# Properties predicted by machine learning for known or invented materials

Calculations on orthorhombic AlInN2(010) [wurtzite (10-10)] covered by trigonal Te(10-10) with ML-r²SCAN+rVV10 (remark: this method failed a lab check) yield a work of separation per unit area of 1.1 J m-2.
Calculations on Cm ScAl3N4(010) [wurtzite (11-20)] on R-3m MgB9N(0001) with ML-r²SCAN+rVV10 (remark: this method failed a lab check) yield a work of separation per unit area of 2.4 J m-2.